Surrogate-model predictions

InGaZnO4 in P2/m, Sr on Ga's site next to interstitial Co, an ordered alloy
functional: ML-estimated DFT-HSE06
pairing energy for Fermi level at the conduction band minimum (positive means attraction): 0.5 eV

monoclinic HfZrO4 in Pc, Fe-Si pair (Fe_i–Si_Hf), ordered alloy phase
functional: ML-DFT-HSE06
pairing energy for Si_Hf^{0} + Fe_i^{0} -> (Si_Hf-Fe_i)^{0} (positive means attraction): 1 eV

3C-SiC, vacancy-Ru pair (VC–RuC)
functional: estimated DFT-HSE06
pairing energy for Fermi level at the conduction band minimum (positive means attraction): 2.43 eV

alpha-BeO, Se-Ca pair (SeO–CaBe)
functional: ML-predicted DFT-HSE06
pairing energy for Fermi level at the conduction band minimum (positive means attraction): 0.64 eV

monoclinic HfO2 in P21/c, N-Cu pair (N_i–Cu_i)
functional: estimated DFT-HSE06
pairing energy for neutral defects (positive means attraction): 3.28 eV

α-SnO, vacancy-Mg pair (VSn–MgSn)
functional: surrogate DFT-HSE06
pairing energy for neutral defects (positive means attraction): 0.44 eV

corundum (Al2O3), Li-H pair (Li_i–H_i)
functional: ML-DFT-HSE06
pairing energy for Fermi level at the conduction band minimum (positive means attraction): 0.26 eV

cubic BN, W-As pair (WB–AsB)
functional: ML-estimated DFT-HSE06
pairing energy for As_B^{0} + W_B^{-1} + e⁻ -> (As_B-W_B)^{-2} (positive means attraction): 1.71 eV

monoclinic ZrO2 in P21/c, K-F pair (K_i–F_i)
functional: estimated DFT-HSE06
pairing energy for Fermi level at the conduction band minimum (positive means attraction): 0.49 eV

Si, Co-Pd pair (Co_i–Pd_Si)
functional: ML-predicted DFT-HSE06
pairing energy for Pd_Si^{-1} + Co_i^{0} -> (Pd_Si-Co_i)^{-1} (positive means attraction): 1.17 eV

wurtzite GaN in P63mc, O on N's site next to interstitial Be
functional: ML-DFT-HSE06
pairing energy for O_N^{+1} + Be_i^{+2} -> (O_N-Be_i)^{+3} (positive means attraction): -1.23 eV

zircon (ZrSiO4), Sc-La pair (ScSi–LaZr)
functional: ML-predicted DFT-HSE06
pairing energy for neutral defects (positive means attraction): 0.36 eV

β-Si3N4, Al-Al pair (AlSi–AlSi)
functional: surrogate DFT-HSE06
pairing energy for Al_Si^{-1} + Al_Si^{-1} -> (Al_Si-Al_Si)^{-2} (positive means attraction): -0.75 eV

zinc-blende InP in F-43m, Zn on In's site next to interstitial Ni
functional: surrogate DFT-HSE06
pairing energy for Zn_In^{-1} + Ni_i^{+2} -> (Zn_In-Ni_i)^{+1} (positive means attraction): 0.93 eV

AlN, Cr-In pair (Cr_i–In_Al)
functional: ML-DFT-HSE06
pairing energy for In_Al^{0} + Cr_i^{+2} -> (In_Al-Cr_i)^{+2} (positive means attraction): 0.07 eV

2H-WSe2 in P63/mmc, complex formed by vanadium in an interstitial position and H in an interstitial position
functional: estimated DFT-HSE06
pairing energy for neutral defects (positive means attraction): 0.93 eV

C in Fd-3m, Ru on C's site next to interstitial C
functional: ML-predicted DFT-HSE06
pairing energy for Ru_C^{+2} + C_i^{0} -> (Ru_C-C_i)^{+2} (positive means attraction): 2.87 eV

bixbyite In2O3 in Ia-3, N-Li pair (NO–LiIn)
functional: ML-predicted DFT-HSE06
pairing energy for Li_In^{-1} + N_O^{+4} -> (Li_In-N_O)^{+3} (positive means attraction): 4.35 eV

zinc-blende ZnS, vacancy-C pair (VS–CS)
functional: ML-predicted DFT-HSE06
pairing energy for C_S^{0} + V_S^{+2} -> (C_S-V_S)^{+2} (positive means attraction): 0.49 eV

rutile GeO2 in P42/mnm, Be-Ta pair (Be_i–Ta_Ge)
functional: ML-predicted DFT-HSE06
pairing energy for neutral defects (positive means attraction): -0.04 eV

β-Ga2O3 in C2/m, Fe on Ga's site next to W on Ga's site
functional: estimated DFT-HSE06
pairing energy for Fe_Ga^{0} + W_Ga^{+3} -> (Fe_Ga-W_Ga)^{+3} (positive means attraction): -0.02 eV

rhombohedral LaAlO3 in R-3c, Ca on La's site next to Re on Al's site
functional: ML-predicted DFT-HSE06
pairing energy for neutral defects (positive means attraction): 4.17 eV

cubic Y2O3 in Ia-3, Zn-Cd pair (ZnY–CdY)
functional: ML-predicted DFT-HSE06
pairing energy for Cd_Y^{-1} + Zn_Y^{0} -> (Cd_Y-Zn_Y)^{-1} (positive means attraction): 0.49 eV

ceria (CeO2) in Fm-3m, K-C pair (K_i–C_O)
functional: ML-DFT-HSE06
pairing energy for C_O^{0} + K_i^{+1} -> (C_O-K_i)^{+1} (positive means attraction): 0.34 eV